{"compound": "VNb₅Ir₄", "space_group": "P4/mmm", "method": "ML-DFT-r2SCAN", "Im ε_inter at ħω = 3 eV": 23.2}
{"compound": "Ta₂MoAu", "space_group": "P4/mmm", "method": "ML-DFT-r2SCAN", "Im ε_inter at ħω = 3 eV": 21.1}
{"compound": "Hf₂Ni₃", "space_group": "Fdd2", "method": "ML-DFT-r2SCAN", "Im ε_inter at ħω = 3 eV": 15.9}
{"compound": "TiNbS3", "space_group": "P21/m", "method": "ML-DFT-r2SCAN", "Im ε_inter at ħω = 3 eV": 8.6}
{"compound": "Ti₅CuAs₃", "space_group": "P6₃/mcm", "method": "ML-DFT-r2SCAN", "Im ε_inter at ħω = 3 eV": 12.4}
{"compound": "Ba5Pd2Au", "space_group": "I4/mcm", "method": "ML-DFT-r2SCAN", "Im ε_inter at ħω = 3 eV": 6.29}
{"compound": "Pt₈Al₂Zn", "space_group": "C2/m", "method": "ML-DFT-r2SCAN", "Im ε_inter at ħω = 3 eV": 12.9}
{"compound": "CrNi₆Co", "space_group": "P6̄m2", "method": "ML-DFT-r2SCAN", "Im ε_inter at ħω = 3 eV": 14.5}
{"compound": "Ba₃Nb₂O₅S₂", "space_group": "I4/mmm", "method": "ML-DFT-r2SCAN", "Im ε_inter at ħω = 3 eV": 0.734}
{"compound": "LaInSn₂", "space_group": "Cmcm", "method": "ML-DFT-r2SCAN", "Im ε_inter at ħω = 3 eV": 15.3}
{"compound": "TaFe₄B₂", "space_group": "Ccc2", "method": "ML-DFT-r2SCAN", "Im ε_inter at ħω = 3 eV": 16.3}
{"compound": "Pd₃Cu₂Ag", "space_group": "P4/mmm", "method": "ML-DFT-r2SCAN", "Im ε_inter at ħω = 3 eV": 9.9}
{"compound": "CaTiAs₂", "space_group": "P4/nmm", "method": "ML-DFT-r2SCAN", "Im ε_inter at ħω = 3 eV": 10.0}
{"compound": "BaY5Pd2", "space_group": "Immm", "method": "ML-DFT-r2SCAN", "Im ε_inter at ħω = 3 eV": 6.89}
{"compound": "Ca2ScGa3", "space_group": "Immm", "method": "ML-DFT-r2SCAN", "Im ε_inter at ħω = 3 eV": 10.8}
{"compound": "Ag₆MgSn", "space_group": "P4/mmm", "method": "ML-DFT-r2SCAN", "Im ε_inter at ħω = 3 eV": 6.32}
{"compound": "PtCo₅", "space_group": "I4/mcm", "method": "ML-DFT-r2SCAN", "Im ε_inter at ħω = 3 eV": 15.4}
{"compound": "Al8Sn3Sb9Au4", "space_group": "Imm2", "method": "ML-DFT-r2SCAN", "Im ε_inter at ħω = 3 eV": 18.2}
{"compound": "Y₃Bi₂As", "space_group": "I4/mmm", "method": "ML-r2SCAN+rVV10", "Im ε_inter at ħω = 3 eV": 12.1}
{"compound": "Ti2NiRh5", "space_group": "Pbam", "method": "ML-DFT-r2SCAN", "Im ε_inter at ħω = 3 eV": 29.9}
{"compound": "MoSi₆₂Sb", "space_group": "R3m", "method": "ML-DFT-r2SCAN", "Im ε_inter at ħω = 3 eV": 13.7}
{"compound": "YPtZn11", "space_group": "C2/m", "method": "ML-DFT-r2SCAN", "Im ε_inter at ħω = 3 eV": 16.0}
{"compound": "NiTaMoAl", "space_group": "F4̄3m", "method": "ML-DFT-r2SCAN", "Im ε_inter at ħω = 3 eV": 23.9}
{"compound": "MgAgP", "space_group": "P-6m2", "method": "ML-DFT-r2SCAN", "Im ε_inter at ħω = 3 eV": 17.1}